Q: What does ML-r2SCAN+rVV10 with HSE06 band edges give for monolayer SnO contacted by Sn (100) (remark: this method failed a lab check)?
A: The n-type SBH is 1.79 eV.